Compound  Symmetry  System  Theory  Remark  Result
Ag6Hf3In2  C2/m  -  ML-DFT (r2SCAN)  -  theoretical density 11.0 g/cm³
Ba2ScGaS5  Cmc21  -  ML-DFT (r2SCAN)  -  highest electromechanical coupling k² in the thickness-shear mode 0.7 %
Au3Ba2Si  Pmm2  -  ML-DFT (r2SCAN)  probably metallic, and in good metals electrons carry most of the heat  minimum lattice thermal conductivity κ_min 0.363 W m-1 K-1
Y2SbS  R-3m  -  ML-r²SCAN+rVV10  -  solar absorptivity of the opaque material 58.1 %
IrLiRuZr  Cmme  -  ML-DFT (r2SCAN)  -  cell volume per atom 14.9 Å³ per atom
AsInLiP  P4/nmm  -  ML-r²SCAN+rVV10  -  theoretical density 4.65 g/cm³
Ra3WO6  P21/c  (010) surface  ML-DFT (r2SCAN)  -  occupied surface-state level above the bulk VBM 0.321 eV
H10N2O7STl8  P-1  -  ML-DFT (r2SCAN)  -  r2SCAN band gap without spin-orbit coupling 2.42 eV
Na6Cd3Te2Se6S4  Pm  -  ML-r²SCAN+rVV10 shifted to the HSE06 gap  -  estimated absorption onset relative to the band gap 0.268 eV
Cs2HgPdBr6  I4/mmm  -  ML-r²SCAN+rVV10  -  minimum lattice thermal conductivity κ_min 0.283 W m-1 K-1
Lu5Mo4Mn  P4/mmm  -  ML-DFT (r2SCAN)  -  E_coh per atom 4.75 eV per atom
MgNi4Sr  F-43m  -  ML-DFT (r2SCAN)  -  energy width of the spin-wave spectrum 485 meV
Ba3CuIn3Si2  P-62m  -  ML-DFT (r2SCAN)  -  elastic stiffness constant C33 76 GPa
AuGaZnZr  Pmmm  -  ML-DFT (r2SCAN)  -  elastic stiffness constant C12 104 GPa
Li2MgSiS4  Pmn21  -  ML-r²SCAN + SOC  -  conduction-band spin splitting 0.0 meV
Sn3As2S6  P-3  -  ML-r²SCAN+rVV10  -  E_coh per atom 3.48 eV per atom
CoNb2Se6  C2/m  -  ML-r²SCAN+rVV10  -  maximum sphere-projected spin moment 1.03 Bohr magnetons
Sr2Ir3GaGe4  P-4m2  -  ML-DFT (r2SCAN)  -  universal elastic anisotropy index 0.76
Sr2ZrIn7  P-4m2  -  ML-DFT (r2SCAN)  -  Q_LSP (−ε′/ε″) at 633 nm 0.08
InO3W  Pnma  -  ML-r²SCAN+U and HSE06  -  IR intensity summed over all modes 5095 km/mol
P15H15N5O4  P-1  -  ML-r²SCAN + SOC  -  conduction-band spin-splitting constant α 0.0000 eV Å
O2Mo3Si  P63/mmc  -  ML-DFT (r2SCAN)  -  ε2^inter(1.5 eV) 24.5
LaNi2Sn2  Pmmn  -  ML-DFT (r2SCAN)  -  ρλ figure of merit along the worst transport axis 26.9 ×10⁻¹⁶ Ω m²
Au4P8Si  I41/a  -  ML-DFT (r2SCAN)  -  normal-incidence reflectance below the band gap 0.368